Estimated by a model fitted to DFT

Within ML-predicted r²SCAN+rVV10, the P6$_{3}$/mmc Ta$_{4}$AlC$_{3}$(0001)/P6$_{3}$/mmc PdTe(10$\bar{1}$0) interface is found to have a work of separation of 3.1 J m⁻². Pm-3m SrMg(111) on Pm-3m YZn(100) was studied in ML-predicted r²SCAN+rVV10, where its work of separation equals 1.8 J m⁻². Within ML-predicted r²SCAN+rVV10, the I$\bar{4}$ Zr$_{3}$Te(110)/Im$\bar{3}$m Nb(110) interface is found to have a work of separation of 3.8 J m⁻². the P6$_{3}$/mmc C(0001)/Imma Zn$_{2}$SnO$_{4}$(001) [spinel (100)] interface was studied in ML-predicted r²SCAN+rVV10 (remark: this method failed a lab check: work of separation), where its work of separation equals 0.4 J m⁻². Within ML-predicted r²SCAN+rVV10, a TiN(001)/Y-terminated aluminium diboride-type YB$_{2}$(0001) stack (remark: this method has passed no lab check, and failed one on pairs that react) is found to have a work of separation of 1.7 J m⁻². Within ML-predicted r²SCAN+rVV10, the Pnna SnWO$_{4}$(010)/Pnnm FeP$_{2}$(010) interface is found to have a work of separation of 0.8 J m⁻². Within ML-predicted r²SCAN+rVV10, an Y(0001)/antifluorite-type Li$_{2}$O(110) stack (remark: this method failed a lab check: a work of adhesion's change between two substrates) is found to have a work of separation of 1.5 J m⁻². Within ML-predicted r²SCAN+rVV10, the Pm$\bar{3}$m MgAg(110)/R3m ZrCl$_{2}$(0001) interface (remark: this method failed a lab check: work of separation) is found to have a work of separation of 0.2 J m⁻². Within ML-predicted r²SCAN+rVV10, Pnma IrSi(011) on I4/mmm Pt2Si(101) is found to have a work of separation of 2.5 J m⁻². Within ML-predicted r²SCAN+rVV10, the R$\bar{3}$m MoB$_{2}$(10$\bar{1}$1)/F$\bar{4}$3m GaSb(110) interface (remark: this method failed a lab check: work of separation) is found to have a work of separation of 2.3 J m⁻². Within ML-predicted r²SCAN+rVV10, P42/mnm RuO2(110) on Fm-3m HfO2(111) (remark: this method failed a lab check: work of separation) is found to have a work of separation of 1.5 J m⁻². the Pm$\bar{3}$n Cr$_{3}$Si(111)/Pm$\bar{3}$m TbHg(111) interface was studied in ML-predicted r²SCAN+rVV10, where its work of separation equals 3.4 J m⁻². Within ML-predicted r²SCAN+rVV10, the Fm$\bar{3}$m NbC(100)/Pm$\bar{3}$m TiRu(111) interface is found to have a work of separation of 3.3 J m⁻². Within ML-predicted r²SCAN+rVV10, the P6/mmm AlB$_{2}$(10$\bar{1}$1)/I4$_{1}$/amd Sn(100) interface is found to have a work of separation of 1.2 J m⁻². the R$\bar{3}$m Y$_{2}$C(0001)/Pnma IrSi(010) interface was studied in ML-predicted r²SCAN+rVV10, where its work of separation equals 3.3 J m⁻². Nb(110) on Ta-ended Ta2N(10−11) (ε-Fe2N structure) was studied in ML-predicted r²SCAN+rVV10 (remark: this method has passed no lab check, and failed one on pairs that react), where its work of separation equals 4.5 J m⁻². the Im$\bar{3}$m V(100)/Immm Nb$_{3}$B$_{4}$(001) interface was studied in ML-predicted r²SCAN+rVV10, where its work of separation equals 4.5 J m⁻². Within ML-predicted r²SCAN+rVV10, Fm-3m Ir(111) on Pm-3m NdCd(110) is found to have a work of separation of 3.9 J m⁻². Within ML-predicted r²SCAN+rVV10, Pb(111) on TiSi2(111) (C49 structure) (remark: this method has passed no lab check, and failed one on pairs that react) is found to have a work of separation of 1.1 J m⁻². Al(111) on Ti-ended Ti2GaC(0001) (211 MAX structure) was studied in ML-predicted r²SCAN+rVV10 (remark: this method has passed no lab check, and failed one on pairs that react), where its work of separation equals 3.7 J m⁻². the P6$_{3}$/mmc Ti$_{2}$AlC(0001)/Fm$\bar{3}$m NaCl(110) interface was studied in ML-predicted r²SCAN+rVV10 (remark: this method failed a lab check: work of separation), where its work of separation equals 0.9 J m⁻². Within ML-predicted r²SCAN+rVV10, the Fm$\bar{3}$m ZrC(100)/P6/mmm CoSn(10$\bar{1}$0) interface is found to have a work of separation of 2.4 J m⁻². Within ML-predicted r²SCAN+rVV10, a Sr(001)/rutile-type MgF$_{2}$(110) stack (remark: this method failed a lab check: a work of adhesion's change between two substrates) is found to have a work of separation of 0.5 J m⁻². Within ML-predicted r²SCAN+rVV10, the Pbcn W$_{2}$C(010)/P$\bar{3}$m1 AgScSe$_{2}$(10$\bar{1}$2) interface (remark: this method failed a lab check: work of separation) is found to have a work of separation of 2.3 J m⁻².